Surrogate-model predictions

When the Re-on-Hf substitution immediately neighbouring a single Sn atom replacing Hf in HfO2 (Pca21) is calculated with ML-estimated HSE06, the charge-conserving binding energy for Re_Hf(-5) + Sn_Hf(-2) → Re_Hf–Sn_Hf(-7) is -0.94 eV. We ran ML-predicted HSE06 on the nearest-neighbour configuration of F at a site normally held by C and Au on the C sublattice in 4H-SiC and found that its complex binding energy with E_F at the conduction band's bottom is 2.24 eV. We ran ML-HSE06 on a complex of the Mg-on-Ga substitution and the Ba-on-Ga substitution at nearest-neighbour separation in alpha-GaN and found that its binding energy (positive if they attract) (Ba_Ga(+1) + Mg_Ga(0) → Ba_Ga–Mg_Ga(+1)) is 0.81 eV.